Q: What does ML-r2SCAN+rVV10 give for a film of Fm-3m Pt(110) on Pnma NdScO3(100)?
A: The d_min (film–substrate) is 2.00 Å.

Q: What does ML-r2SCAN+rVV10 give for a film of P2_1/c Pd7Se2(001) on P-42_1m BaSe3(100)?
A: The d_min (film–substrate) is 2.41 Å.

Q: What does ML-r2SCAN+rVV10 give for a film of P-31m Li2ZrF6(10-10) on Pm-3m BaSnO3(100)?
A: The d_min (film–substrate) is 2.01 Å.

Q: What does ML-r2SCAN+rVV10 give for a film of Fm-3m KF(100) on P4_2/m PtS(101)?
A: The d_min (film–substrate) is 2.10 Å.

Task: estimate the ML-r2SCAN+rVV10 result for Fm-3m NaCl(110) on Cmm2 V2MoO8(100).
Answer: d_min (film–substrate) 2.31 Å

Q: What does ML-r2SCAN+rVV10 give for a film of P-43m Cu3TaSe4(110) on P-6m2 InSe(0001)?
A: The d_min (film–substrate) is 2.38 Å.

Q: What does ML-r2SCAN+rVV10 give for P63mc MoN(11-20) on P3221 SiO2(10-10)?
A: The d_min (film–substrate) is 1.77 Å.

Q: What does ML-r2SCAN+rVV10 give for a film of F-43m HfPdSn(110) on R-3c Al2O3(11-23)?
A: The d_min (film–substrate) is 2.11 Å.